| compound | symmetry | functional | distance to the next valence band of its spin [eV] |
|---|---|---|---|
| MnSm<sub>8</sub>SrSe<sub>7</sub>O<sub>9</sub> | Cmc2<sub>1</sub>, No. 36 | ML-r2SCAN | 0.04 |
| Cr<sub>2</sub>AcLaO<sub>8</sub> | I-4m2, No. 119 | ML-r2SCAN+U | 1.65 |
| NiZn<sub>4</sub>F<sub>7</sub> | C2/m, No. 12 | ML-r2SCAN+U | 0.70 |
| CoCaAs<sub>2</sub>O<sub>7</sub> | P-1, No. 2 | ML-r2SCAN+U | 0.01 |
| Mo<sub>3</sub>Cu<sub>2</sub>Rb<sub>2</sub>O<sub>12</sub> | C2/c, No. 15 | ML-r2SCAN+U | 0.00 |
| Cs3Y2U2Sn2Se10 | P21/m | ML-r2SCAN+rVV10 | 0.09 |
| NpPb<sub>2</sub>Rb<sub>3</sub>S<sub>6</sub> | C2/m, No. 12 | ML-r2SCAN+rVV10 | 0.14 |
| MnCaF<sub>6</sub> | R-3m, No. 166 | ML-r2SCAN+U | 0.08 |
| Li2MnSnO4 (lithium manganese tin oxide) | I-4m2, no. 119 | ML-r2SCAN+U | 0.15 |
| MoLaO<sub>3</sub> | Pnma, No. 62 | ML-r2SCAN+U | 0.00 |
| MnGd2O4 | C2/c | ML-r2SCAN+U | 0.04 |
| HgPuH<sub>2</sub>Br<sub>7</sub>Cl | P2<sub>1</sub>, No. 4 | ML-r2SCAN+rVV10 | 0.02 |
| CrSr<sub>2</sub>SbO<sub>6</sub> | P2<sub>1</sub>/m, No. 11 | ML-r2SCAN+U | 0.03 |
| Mn4CoAg12B2C12N8 | C2/m | ML-r2SCAN+rVV10 | 0.06 |
| VTaSr<sub>2</sub>O<sub>6</sub> | I4/m, No. 87 | ML-r2SCAN+U | 0.02 |
| LiCd3OsO6 | P21/c | ML-r2SCAN | 0.01 |
| K2Sr2NpO6 | P21/c | ML-r2SCAN | 0.34 |
| HfMnLi<sub>2</sub>O<sub>4</sub> | I-4m2, No. 119 | ML-r2SCAN+U | 0.30 |
| MoSnO<sub>2</sub>F<sub>6</sub> | Amm2, No. 38 | ML-r2SCAN+U | 0.04 |
| AlMnCs<sub>3</sub>O<sub>2</sub>F<sub>7</sub> | C2/m, No. 12 | ML-r2SCAN | 0.07 |
| OCoMoF<sub>6</sub> | P-31c, No. 163 | ML-r2SCAN+U | 0.00 |
| TiCrSbSe<sub>4</sub> | Cm, No. 8 | ML-r2SCAN | 0.20 |
| Ni10FeO11 | P-1 | ML-r2SCAN+U | 0.77 |
| FeNi<sub>2</sub>Rb<sub>2</sub>S<sub>4</sub> | Fmmm, No. 69 | ML-r2SCAN | 0.10 |
| Ni<sub>3</sub>AsTe<sub>2</sub>P<sub>6</sub>O<sub>24</sub> | R3, No. 146 | ML-r2SCAN+U | 0.24 |
| MnInP<sub>2</sub>O<sub>8</sub> | P2<sub>1</sub>/m, No. 11 | ML-r2SCAN+U | 0.04 |
| OsCs<sub>2</sub>Br<sub>4</sub>F<sub>2</sub> | C2/m, No. 12 | ML-r2SCAN+rVV10 | 0.45 |
| W<sub>2</sub>FeMgO<sub>8</sub> | P-3m1, No. 164 | ML-r2SCAN+U | 1.25 |
| K2Na2CoMo4O15 | P-1, no. 2 | ML-r2SCAN+U | 0.03 |
| V<sub>2</sub>MnCuO<sub>8</sub> | C2/m, No. 12 | ML-r2SCAN+U | 0.24 |
| MnAgAs<sub>2</sub>O<sub>7</sub> | C2, No. 5 | ML-r2SCAN+U | 0.32 |
| MnHgI<sub>6</sub> | P-6, No. 174 | ML-r2SCAN+U | 0.01 |